Ta6V3Zn13Mo3Ru [Amm2] by ML-r2SCAN meta-GGA -> plasma frequency 2.1 eV
Ca3Fe2Al7 [R-3m], neutral Ca vacancy, Ca-rich by ML-r2SCAN meta-GGA -> formation energy E_f 2.2 eV
La3P2Se [P-3m1] by ML-r²SCAN+rVV10 -> bulk modulus B 77 GPa
SrSiO3 [Pbca], point defect Sr_{i}, in the growth that favours it most by ML-r²SCAN with HSE06 band edges (remark: further charges may be stable) -> ΔHf (EF = E_VBM + Eg/2) 1.2 eV
MgRuIn4 [I4/mcm] by ML-r²SCAN+rVV10 -> modulus of rigidity 30 GPa
Pt2Al3 [Cmce] by ML-r2SCAN meta-GGA -> predicted VBM–CBM gap 0.0 eV
MnPTe3 homobilayer by ML-r²SCAN+rVV10 (remark: this method failed a lab check) -> work of adhesion (Wad) 0.29 J/m2
Al0.8125Ga0.1875Sb/In0.375Al0.625As on AlAs0.5625P0.4375(001) by ML-HSE06 + SOC (remark: this method failed a lab check) -> valence band offset of Al0.8125Ga0.1875Sb with respect to In0.375Al0.625As 1.0 eV